{"compound": "amorphous SiO2/HfO2 with an oxide layer of 75% Tb and 25% Mg", "method": "ML-r²SCAN", "remark": "a learned potential made the glass; this method failed a lab check; the HfO2 is largely crystalline", "Vth change [V]": -0.408}
{"compound": "amorphous SiO2/HfO2 with a mixed-oxide dipole layer (75% Pm, 25% Cs)", "method": "ML-r²SCAN", "remark": "a learned potential made the glass; this method failed a lab check; the HfO2 is largely crystalline", "Vth change [V]": -0.868}
{"compound": "amorphous SiO2/HfO2 with a mixed-oxide dipole layer (75% B, 25% Tm)", "method": "ML-r²SCAN", "remark": "a learned potential made the glass; this method failed a lab check; the HfO2 is largely crystalline", "Vth change [V]": -0.189}
{"compound": "amorphous SiO2/HfO2 with a mixed-oxide dipole layer (50% Li, 50% Zr)", "method": "ML-r²SCAN", "remark": "a learned potential made the glass; this method failed a lab check; the HfO2 is largely crystalline", "Vth change [V]": -0.561}
{"compound": "amorphous SiO2/HfO2 with a mixed-oxide dipole layer (50% Ca, 50% Pr)", "method": "ML-r²SCAN", "remark": "a learned potential made the glass; this method failed a lab check; the HfO2 is largely crystalline", "Vth change [V]": -0.777}
{"compound": "amorphous SiO2/HfO2 with a mixed-oxide dipole layer (75% Po, 25% Be)", "method": "ML-r²SCAN", "remark": "a learned potential made the glass; this method failed a lab check; the HfO2 is largely crystalline", "Vth change [V]": -0.777}
{"compound": "amorphous SiO2/HfO2 with a mixed-oxide dipole layer (75% Sr, 25% Cs)", "method": "ML-r²SCAN", "remark": "a learned potential made the glass; this method failed a lab check; the HfO2 is largely crystalline", "Vth change [V]": -1.440}
{"compound": "amorphous SiO2/HfO2 with a mixed-oxide dipole layer (50% V, 50% W)", "method": "ML-r²SCAN", "remark": "a learned potential made the glass; this method failed a lab check; the HfO2 is largely crystalline", "Vth change [V]": -0.216}